# Neural-network predictions for known or invented materials

With ML-r²SCAN with hybrid band edges, we obtain for amorphous ZrO2 on SiGe3 (remark: a learned potential made the glass; this method failed a lab check) an electron barrier of 1.76 eV. Calculations on the Ti impurity in Pd at T = 800 K with ML-r²SCAN yield a free energy of segregation to grain boundaries of -0.01 eV. Calculations on Nb3GeB8 (space group P6/mmm, hexagonal) with ML-r²SCAN yield a plasma frequency of 5.97 eV. Calculations on hexagonal ScAl3C3(0001) covered by hexagonal In2Se3(10-10) with ML-r²SCAN+rVV10 with HSE06 band edges yield a valence offset (film less substrate) of -1.30 eV. With ML-HSE06 + spin-orbit coupling, we obtain for the Ga0.6875Al0.3125As/Si0.46875Ge0.40625Sn0.125 heterojunction, (001) orientation, at the in-plane lattice constant of AlP (remark: this method failed a lab check) a hole barrier from the first layer into the second of -0.63 eV. Calculations on Cd8O7Po (space group Fm-3m, cubic) with ML-r²SCAN yield a shear modulus of 29.8 GPa. With ML-r²SCAN, we obtain for a dilute Ag impurity in Te (space group Fm-3m, cubic) a heat of solution from its element of 0.02 eV. With ML-HSE06 with spin-orbit coupling where it matters, over all directions, we obtain for Nb2Hg2O7 (space group C2/c, monoclinic) an electron effective mass of 0.71 m_e. With ML-r²SCAN+rVV10 with HSE06 band edges, we obtain for hexagonal NbSe2(0001)/α-GaF3(0001) (remark: this method failed a lab check) an electron barrier of 0.98 eV. Calculations on C17H17FeO (space group P21) with ML-r²SCAN+rVV10 yield a hole mass of 22.9 m_e. With an ML model of a learned potential, we obtain for amorphous Si0.5Sr0.26Mg0.24Ox a density of 3.14 g/cm³. Calculations on a neutral In vacancy defect in InBiSe2 (space group R-3m, rhombohedral) (indium chemical potential at its upper limit) with ML-r²SCAN+rVV10 yield a formation energy of 0.18 eV. With ML-r²SCAN+U, we obtain for NiNdB5O10 (space group P21/c, monoclinic) (temp. 300 K) an isotopically pure lattice thermal conductivity of 6.7 W/(m K). Calculations on amorphous Ge0.58Te0.21Ag0.15S0.06 with ML-r²SCAN+rVV10 (remark: a learned potential made the glass) yield a Young's modulus of 50.7 GPa. Calculations on a Pd5As3(1 0 2) slab (space group Pnma, orthorhombic) with an ML model of the study of adsorption in HSE06 (starting from r²SCAN's structures) yield an adsorption energy of O by HSE06 of 1.34 eV. With ML-r²SCAN, we obtain for Tl2Sn4Ca3 (space group R3m, rhombohedral) a bulk modulus of 38.2 GPa. Calculations on Ta2Ba2AsP (space group P-6m2, hexagonal) with ML-HSE yield a predicted band gap of 0.00 eV. With ML-OFR2, we obtain for Nb6GaSn (space group I4/mmm) a formation energy of -0.15 eV/atom. Calculations on amorphous Mg0.55Si0.24Al0.21Ox with ML-r²SCAN (remark: a learned potential made the glass) yield a static dielectric constant of 8.3. Calculations on Sc8Ge7IBr (space group P-3m1, trigonal) with ML-r²SCAN yield a bulk modulus of 65 GPa. With ML-r²SCAN+rVV10, we obtain for a URbBS4(2 1 0) slab (space group P21/m, monoclinic) a surface energy of 0.39 J/m2. With ML-r²SCAN, we obtain for Ru5Al5Mn2Mg4 (space group P-1, triclinic) a plasma frequency of 2.13 eV. Calculations on (Ac,Be)Ox-inserted amorphous SiO2/HfO2 (inserted cations: 75% Ac, 25% Be) with ML-r²SCAN (remark: a learned potential made the glass; this method failed a lab check; the HfO2 is largely crystalline) yield a threshold shift of -0.493 V. With ML-HSE06 on a learned potential's paths, we obtain for vacancy-mediated Zn self-diffusion in Bi2Zn (space group P21/c, monoclinic) (ion charge: 2, path: the easiest) a migration barrier of 0.90 eV.